Properties predicted by machine learning for known or invented materials:

At the ML-DFT-HSE06 level, orthorhombic Ga₇H₁₄C₂₄O₂₂ in Aea2 shows a predicted smallest direct band-gap energy E_g,dir of 3.38 eV.
At the ML-DFT-r2SCAN level, tetragonal B₃In₁₉PTh₂ in I4̄m2 shows a volume of 24.1 Å³/atom.